Approximate values from a learned model.

* O5SiSrTi (C2/c), aluminum incorporated on the titanium sublattice (Al_Ti): ML-DD-RSH-CAM (remark: further charges may be stable) donor level (1+/0) above Ev 1.7 eV
* MnSnGeO5 (Pnma), interstitial O: ML-r²SCAN with HSE06 band edges (remark: further charges may be stable) donor level (1+/0) above Ev 0.8 eV
* Na2HgO2 (I4/mmm), La on Hg's site: ML-DD-RSH-CAM (remark: further charges may be stable) donor level (1+/0) above Ev 3.4 eV
* distrontium titanate (I4/mmm), lanthanum incorporated on the strontium sublattice (La_Sr): ML-HSE06 hybrid DFT (remark: further charges may be stable) donor level (1+/0) above Ev 3.5 eV
* InSbO4 (P21/c), interstitial H: ML-HSE06 hybrid DFT (remark: further charges may be stable) donor level (1+/0) above Ev 2.7 eV
* F12NRh3Sr3 (P21/m), lanthanum incorporated on the strontium sublattice (La_Sr): ML-HSE06 hybrid DFT (remark: further charges may be stable) donor level (1+/0) above Ev 2.2 eV
* MgZnO2 (P3m1), C on O's site: ML-HSE06 hybrid DFT (remark: further charges may be stable) donor level (1+/0) above Ev 1.7 eV
* TlNiSbS3 (P212121), Pb on Tl's site: ML-r²SCAN with HSE06 band edges (remark: further charges may be stable) donor level (1+/0) above Ev 1.3 eV
* ordered Ga0.5Al0.5As (P-4m2), iron incorporated on the gallium sublattice (Fe_Ga): ML-r²SCAN with HSE06 band edges (remark: further charges may be stable) donor level (1+/0) above Ev 0.0 eV
* AsBeSb (P41212), antimony on the beryllium site (Sb_Be): ML-HSE06 hybrid DFT (remark: further charges may be stable) donor level (1+/0) above Ev 1.1 eV
* Bi3Al5S12 (Ia-3d), Bi antisite on the Al site: ML-r²SCAN+rVV10 with HSE06 band edges (remark: further charges may be stable) donor level (1+/0) above Ev 0.7 eV
* Ga2InN3 (Cmc21), selenium incorporated on the nitrogen sublattice (Se_N): ML-HSE06 hybrid DFT (remark: further charges may be stable) donor level (1+/0) above Ev 2.2 eV
* BeHg2Mg3Te6 (P1), mercury vacancy (V_Hg): ML-HSE06 hybrid DFT (remark: further charges may be stable) donor level (1+/0) above Ev 0.2 eV
* AlN (F-43m), O on N's site: ML-r²SCAN with HSE06 band edges (remark: further charges may be stable) donor level (1+/0) above Ev 4.5 eV
* stannite-type Cu2HgS4Sn, magnesium incorporated on the copper sublattice (Mg_Cu): ML-HSE06 hybrid DFT (remark: further charges may be stable) donor level (1+/0) above Ev 0.7 eV
* indium monophosphide (F-43m), native phosphorus interstitial (P_i): ML-r²SCAN with HSE06 band edges (remark: further charges may be stable) donor level (1+/0) above Ev 0.8 eV
* Cu2S2SeSi (Imm2), nickel incorporated on the copper sublattice (Ni_Cu): ML-r²SCAN with HSE06 band edges (remark: further charges may be stable) donor level (1+/0) above Ev 0.4 eV
* YSc2N3 (P-3m1), S on N's site: ML-HSE06 hybrid DFT (remark: further charges may be stable) donor level (1+/0) above Ev 0.9 eV
* AlCr2MoO12Tc2 (P4bm), aluminum on the molybdenum site (Al_Mo): ML-HSE06 hybrid DFT (remark: further charges may be stable) donor level (1+/0) above Ev 0.4 eV
* Cl6Li2Re (R-3), chlorine vacancy (V_Cl): ML-HSE06 hybrid DFT (remark: further charges may be stable) donor level (1+/0) above Ev 1.6 eV
* ordered In0.25Ga0.75N (P-43m), cobalt incorporated on the gallium sublattice (Co_Ga): ML-DD-RSH-CAM (remark: further charges may be stable) donor level (1+/0) above Ev 0.3 eV
* zinc aluminate (Fd-3m), titanium incorporated on the aluminum sublattice (Ti_Al): ML-r²SCAN with HSE06 band edges (remark: further charges may be stable) donor level (1+/0) above Ev 4.2 eV
* Er2GeO5 (C2/c), zirconium incorporated on the erbium sublattice (Zr_Er): ML-r²SCAN with HSE06 band edges (remark: further charges may be stable; 4f levels left out) donor level (1+/0) above Ev 5.1 eV
* Ca4O19P6 (P-1), fluorine incorporated on the oxygen sublattice (F_O): ML-r²SCAN with HSE06 band edges (remark: further charges may be stable) donor level (1+/0) above Ev 4.7 eV